Estimated by a model fitted to DFT

## hexagonal gallium(III) nitride, complex of a Nb-on-Ga substitution and a F-on-N substitution
estimated DFT-HSE06 results
binding energy ((F_N–Nb_Ga)³⁺ from F_N²⁺ + Nb_Ga¹⁺, energy cost of separating the pair): -0.89 eV